Values estimated by a neural network for real and hypothetical materials:

Formula & Functional & Interface energy [J/m²] \\
\hline
WB$_{2}$–β-Ga$_{2}$O$_{3}$(001) interface & ML-r²SCAN & 1.9 \\
YS–AlN(000$\bar{1}$) interface & ML-r²SCAN & 1.3 \\